# ML estimates for real and hypothetical materials (not calculations)

LiSr2Si3O8(OH) in P-1, H vacancy by ML-r2SCAN with HSE06 band edges (remark: further charges may be stable) → (+/0) level relative to the valence band maximum 0.58 eV
NaInTe₂ in I-42d, Zr atom occupying an In lattice site (Zr_{In}) by ML-HSE06 (remark: further charges may be stable) → (+/0) level relative to the valence band maximum 1.52 eV
RbNaSm2O4 in P63/mmc, O vacancy by ML-r2SCAN with HSE06 band edges (remark: further charges may be stable; 4f levels left out) → (+/0) level relative to the valence band maximum 4.14 eV
RbGaCr₂O₈ in C2/m, Co atom occupying a Ga lattice site (Co_{Ga}) by ML-r2SCAN with HSE06 band edges (remark: further charges may be stable) → (+/0) level relative to the valence band maximum 1.04 eV
InAl₃P₄ in P-43m, Mg atom occupying an Al lattice site (Mg_{Al}) by ML-r2SCAN with HSE06 band edges (remark: further charges may be stable) → (+/0) level relative to the valence band maximum 0.05 eV
La₂YCuTe₅ in Cmc2₁, Te interstitial (Teᵢ) by ML-r2SCAN with HSE06 band edges (remark: further charges may be stable) → (+/0) level relative to the valence band maximum 0.26 eV
HfO2 in Pnma, interstitial C by ML-r2SCAN with HSE06 band edges (remark: further charges may be stable) → (+/0) level relative to the valence band maximum 2.85 eV
ZnGa₂NiO₅ in Cm, O interstitial (Oᵢ) by ML-r2SCAN with HSE06 band edges (remark: further charges may be stable) → (+/0) level relative to the valence band maximum 0.78 eV
Li₅TaO₅ in C2/m, H atom occupying an O lattice site (H_{O}) by ML-r2SCAN with HSE06 band edges (remark: further charges may be stable) → (+/0) level relative to the valence band maximum 4.34 eV
AlIn₂GaB₄O₁₂ in P2₁/c, B interstitial (Bᵢ) by ML-HSE06 (remark: further charges may be stable) → (+/0) level relative to the valence band maximum 4.46 eV
CuPt(CN)4 in Cmcm, Al on C's site by ML-r2SCAN with HSE06 band edges (remark: further charges may be stable) → (+/0) level relative to the valence band maximum 1.32 eV
C₁₄H₁₇N₅OS₂Zn in P-1, Br atom occupying a S lattice site (Br_{S}) by ML-r2SCAN with HSE06 band edges (remark: further charges may be stable) → (+/0) level relative to the valence band maximum 1.52 eV
CdTaO3F in P-1, N on O's site by ML-HSE06 (remark: further charges may be stable) → (+/0) level relative to the valence band maximum 1.40 eV
CdZnO2 in P3121, Cd on Zn's site by ML-r2SCAN with HSE06 band edges (remark: further charges may be stable) → (+/0) level relative to the valence band maximum 0.29 eV
SnNb2O6 in C2/c, In on Sn's site by ML-HSE06 (remark: further charges may be stable) → (+/0) level relative to the valence band maximum 0.98 eV
gamma-Mg₂SiO₄, F atom occupying an O lattice site (F_{O}) by ML-r2SCAN with HSE06 band edges (remark: further charges may be stable) → (+/0) level relative to the valence band maximum 5.63 eV
InGaAs₂ in P-4m2, Ga interstitial (Gaᵢ) by ML-r2SCAN+rVV10 with HSE06 band edges (remark: further charges may be stable) → (+/0) level relative to the valence band maximum 0.69 eV
SiS₂ in P2₁/c, Y atom occupying a S lattice site (Y_{S}) by ML-HSE06 (remark: further charges may be stable) → (+/0) level relative to the valence band maximum 2.38 eV
AgHg₂AlTe₄ in I-42m, Co atom occupying a Hg lattice site (Co_{Hg}) by ML-HSE06 (remark: further charges may be stable) → (+/0) level relative to the valence band maximum 0.01 eV
ScWN₃ in R3c, Li at an interstitial site (Liᵢ) by ML-DD-RSH-CAM (remark: further charges may be stable) → (+/0) level relative to the valence band maximum 2.42 eV
CsNbC₃ in R3c, vacant C site (Va_{C}) by ML-HSE06 (remark: further charges may be stable) → (+/0) level relative to the valence band maximum 0.91 eV
ZrO2 in P21/c, Nb on Zr's site by ML-r2SCAN with HSE06 band edges (remark: further charges may be stable) → (+/0) level relative to the valence band maximum 3.73 eV
Rh2Ge3Se3 in R-3, I on Se's site by ML-r2SCAN with HSE06 band edges (remark: further charges may be stable) → (+/0) level relative to the valence band maximum 0.95 eV
CaZn3O4 in Cm, W on O's site by ML-r2SCAN with HSE06 band edges (remark: further charges may be stable) → (+/0) level relative to the valence band maximum 2.56 eV
CaInON in Pca2₁, O antisite on the N site (O_{N}) by ML-HSE06 (remark: further charges may be stable) → (+/0) level relative to the valence band maximum 1.97 eV
Ag₂HgSiSe₄ in I-42m, La atom occupying a Hg lattice site (La_{Hg}) by ML-r2SCAN+rVV10 with HSE06 band edges (remark: further charges may be stable) → (+/0) level relative to the valence band maximum 0.89 eV
Ag₂MgZn₃Ga₂S₈ in P1, Al atom occupying a Mg lattice site (Al_{Mg}) by ML-r2SCAN with HSE06 band edges (remark: further charges may be stable) → (+/0) level relative to the valence band maximum 2.95 eV
Na₃LiHf₂Se₆ in C2/m, Yb atom occupying a Li lattice site (Yb_{Li}) by ML-r2SCAN+rVV10 with HSE06 band edges (remark: further charges may be stable) → (+/0) level relative to the valence band maximum 2.05 eV
Rb₂Co₃S₄ in Fddd, vacant S site (Va_{S}) by ML-DD-RSH-CAM (remark: further charges may be stable) → (+/0) level relative to the valence band maximum 1.19 eV
Ba2ZrTiO6 in Fm-3m, Gd on Ba's site by ML-r2SCAN with HSE06 band edges (remark: further charges may be stable; 4f levels left out) → (+/0) level relative to the valence band maximum 3.70 eV